Estimated by a model fitted to DFT

Calculations on Ti on Hf's site next to interstitial H in monoclinic HfO2 (P21/c) with ML-predicted HSE (remark: shallow levels aren't counted) yield a (2-/3-) triple acceptor level below the conduction band of 0.11 eV.
Calculations on a pair made of a phosphorus dopant on an oxygen site and an antimony dopant on a germanium site in rutile germanium dioxide with ML-estimated HSE (remark: shallow levels aren't counted) yield a (2+/+) double donor level below the conduction band of 2.65 eV.
Calculations on interstitial K next to interstitial Ni in wurtzite BeO (P63mc) with ML-estimated HSE yield an E_bind (positive if bound) for K_i^{+} + Ni_i^{2-} -> (K_i-Ni_i)^{-} of 2.33 eV.
With ML-estimated HSE, we obtain for a pair made of a beryllium dopant on a silicon site and a magnesium dopant on a silicon site in low quartz (silica) (remark: shallow levels aren't counted) a (-/2-) double acceptor level above the valence band of 3.75 eV.